Surrogate-model predictions

Within ML-predicted r2SCAN+rVV10, the Zn(0001)–MgWO4(010) (wolframite type) interface (remark: this method failed a lab check: a work of adhesion's change between two substrates) is found to have a work of separation of 0.36 J/m². Pm-3m LaZn(110) on Fd-3m YPt2(111) was studied in ML-predicted r2SCAN+rVV10, where its work of separation equals 3.02 J/m².